## P212121 GeF2(100) on Fm-3m PbS(110)
ML-r2SCAN+rVV10 results
remark: this method failed a lab check
work of separation: 0.4 J/m²

## I41/amd Sn(110) on R-3m Bi(0001)
ML-r2SCAN+rVV10 results
remark: this method failed a lab check
work of separation: 0.6 J/m²

## tetragonal SnO<sub>2</sub>(110)/tetragonal HgI<sub>2</sub>(001) stack
ML-r2SCAN+rVV10 results
remark: this method failed a lab check
work of separation: 0.3 J/m²

## monoclinic CuAl(10-1)/hexagonal ThIr<sub>5</sub>(10-10) stack
ML-r2SCAN+rVV10 results
remark: this method failed a lab check
work of separation: 4.2 J/m²

## hexagonal ScB<sub>2</sub>(10-11)/hexagonal Be(10-11) stack, fit 2
ML-r2SCAN+rVV10 results
remark: this method failed a lab check
work of separation: 3.0 J/m²

## cubic InSb(110)/monoclinic BiVO<sub>4</sub>(110) stack
ML-r2SCAN+rVV10 results
remark: this method failed a lab check
work of separation: 0.4 J/m²

## tetragonal TiAl(101)/orthorhombic Mo<sub>2</sub>C(010) stack
ML-r2SCAN+rVV10 results
remark: this method failed a lab check
work of separation: 4.7 J/m²

## cubic Ir<sub>2</sub>P(100)/tetragonal RuO<sub>2</sub>(101) stack
ML-r2SCAN+rVV10 results
remark: this method failed a lab check
work of separation: 3.5 J/m²